Output of a DFT surrogate for possibly hypothetical materials (not first-principles results).

With ML-r2SCAN+rVV10, we obtain for the thallium selenide Tl$_{2}$Se (P2$_{1}$/m, monoclinic) a bulk modulus of 21 GPa.
Calculations on Sr2OsO4 (I41/acd) with ML-r2SCAN yield a bulk modulus of 148 GPa.
Calculations on N3 Sc4 Si1 (P6$_{3}$/mmc, hexagonal) with ML-r2SCAN+rVV10 yield a bulk modulus of 171 GPa.
Calculations on the Ce-Gd-Bi compound CeGd$_{2}$Bi (I4/mcm, tetragonal) with ML-r2SCAN yield a bulk modulus of 47 GPa.